According to ML-HSE06, PbCaLi2S4 [P-1] has a predicted electronic band gap of 1.82 eV.

At the ML-r2SCAN+rVV10 with HSE06 band edges level, a film of I-42m Cu2HgSiTe4(001) on F-43m BeS(110), fit 3 shows a ΔE_v (Cu2HgSiTe4 relative to BeS) of 2.76 eV.